ML estimates for known or invented materials.

- cubic HfN (100)/chalcopyrite AgInTe$_2$ (001) interface: ML-r²SCAN+rVV10 (remark: this method failed a lab check) work of separation W$_{sep}$ 1.5 J/m2
- Fm-3m VH2(111) on Fm-3m Co(111): ML-r²SCAN+rVV10 (remark: this method failed a lab check) work of separation W$_{sep}$ 3.3 J/m2
- rhombohedral PdCoO$_2$ (01$\bar{1}$2)/orthorhombic FeAl$_3$Si$_2$ (110) interface, fit 2: ML-r²SCAN+rVV10 (remark: this method failed a lab check) work of separation W$_{sep}$ 2.8 J/m2
- orthorhombic YCuS$_2$ (100)/trigonal MgCl$_2$ (0001) interface: ML-r²SCAN+rVV10 (remark: this method failed a lab check) work of separation W$_{sep}$ 0.2 J/m2
- TiO$_2$ (112) [I4$_1$/amd]/cubic PbTe (100) interface: ML-r²SCAN+rVV10 (remark: this method failed a lab check) work of separation W$_{sep}$ 0.3 J/m2
- cubic CuBr (110)/rhombohedral CuAlO$_2$ (01$\bar{1}$2) interface: ML-r²SCAN+rVV10 (remark: this method failed a lab check) work of separation W$_{sep}$ 0.5 J/m2
- rhombohedral CrI$_3$ (0001)/orthorhombic YBO$_3$ (100) interface: ML-r²SCAN+rVV10 (remark: this method failed a lab check) work of separation W$_{sep}$ 0.4 J/m2
- trigonal Hf$_2$N$_2$S (0001)/orthorhombic LaOS (111) interface: ML-r²SCAN+rVV10 (remark: this method failed a lab check) work of separation W$_{sep}$ 1.0 J/m2
- R-3m PdCoO2(01-15) on R-3c LaAlO3(10-14): ML-r²SCAN+rVV10 (remark: this method failed a lab check) work of separation W$_{sep}$ 1.8 J/m2
- cubic CaF$_2$ (111)/hexagonal AgCoO$_2$ (10$\bar{1}$0) interface: ML-r²SCAN+rVV10 (remark: this method failed a lab check) work of separation W$_{sep}$ 0.6 J/m2
- B2 YAg (111)/cubic LaS (100) interface: ML-r²SCAN+rVV10 (remark: this method failed a lab check) work of separation W$_{sep}$ 1.4 J/m2
- β-BaCu$_4$S$_3$ (010)/orthorhombic CuSbS$_2$ (001) interface: ML-r²SCAN+rVV10 (remark: this method failed a lab check) work of separation W$_{sep}$ 0.6 J/m2
- trigonal Te (10$\bar{1}$0)/perovskite YCrO$_3$ (110) interface: ML-r²SCAN+rVV10 (remark: this method failed a lab check) work of separation W$_{sep}$ 0.6 J/m2
- cubic Nb$_3$Pt (100)/tetragonal SmSF (001) interface: ML-r²SCAN+rVV10 (remark: this method failed a lab check) work of separation W$_{sep}$ 2.0 J/m2
- P4/nmm LaOF(001) on P42/mnm SnO2(100): ML-r²SCAN+rVV10 (remark: this method failed a lab check) work of separation W$_{sep}$ 1.7 J/m2
- trigonal HfS$_2$ (0001)/cubic AlP (110) interface, fit 4: ML-r²SCAN+rVV10 (remark: this method failed a lab check) work of separation W$_{sep}$ 0.2 J/m2